Machine-learning estimates, not calculations

Al2O3 (space group C2/m), vacancy-mediated P diffusion, θ-phase, on O's site, paired with a vacancy of O, charge +1 by estimated r2SCAN => diffusion barrier 2.77 eV
ZnSe (space group F-43m), Ge migration by the vacancy mechanism, zinc-blende, on Zn's site, paired with a vacancy of Zn, charge -2 by surrogate HSE06 => migration barrier 1.68 eV
WS2 (space group P63/mmc), Sn migration by the interstitial mechanism, bulk 2H, charge +2 by ML-estimated r2SCAN => rate-limiting migration barrier 1.55 eV
AlAs (space group F-43m), P on interstitial sites with charge +1, zinc-blende by ML-estimated HSE06 => diffusion barrier 0.82 eV
germanium, Mn in interstitial configuration with charge +3 by estimated r2SCAN => migration barrier 0.67 eV
Si (space group Fd-3m), interstitial Nb atoms carrying total charge +1, diamond-cubic by estimated r2SCAN => long-range migration barrier 2.02 eV
GaP (space group F-43m), As migration by the interstitial mechanism, zinc-blende, charge +2 by ML-predicted r2SCAN => migration enthalpy 0.88 eV
CaF2, As(i) with charge +1, fluorite-type by estimated r2SCAN => migration barrier 1.16 eV
Si2N2O (space group Cmc21), phosphorus migration by the interstitial mechanism, orthorhombic, charge 0 by ML-HSE06 => activation energy for migration 1.02 eV
TaC (space group Fm-3m), substitutional Cr on the Ta sublattice diffusing with a Ta vacancy, rock-salt by ML-r2SCAN => migration barrier 4.77 eV
β-Ga2O3, W_int carrying total charge +2 by surrogate HSE06 => migration barrier 1.45 eV
GaSb (space group F-43m), Mn interstitial in charge state +2, zinc-blende by surrogate r2SCAN => migration barrier 0.58 eV
ZrN (space group Fm-3m), Mg migration by the vacancy mechanism, rock-salt, on Zr's site, paired with a vacancy of Zr by ML-predicted r2SCAN => diffusion barrier 3.53 eV
Cu (space group Fm-3m), P migration by the vacancy mechanism, fcc, on Cu's site, paired with a vacancy of Cu by ML-r2SCAN => rate-limiting migration barrier 0.9 eV
MgO, Nb_Mg–V_Mg complex in charge state +1, rock-salt by ML-predicted r2SCAN => migration barrier 3.52 eV
C (space group Fd-3m), I migration by the interstitial mechanism, diamond-cubic, charge -1 by surrogate HSE06 => long-range migration barrier 5.43 eV